Surrogate-model predictions

compound	functional	remark	separation work [J/m²]
η′-Cu₆Sn₅ (100) on a half-Heusler LiZnP (110) substrate	ML-r²SCAN+rVV10	this method failed a lab check: work of separation	1
orthorhombic SrSn (010) on a tetragonal TaO₂ (101) substrate	ML-r²SCAN+rVV10	-	1.1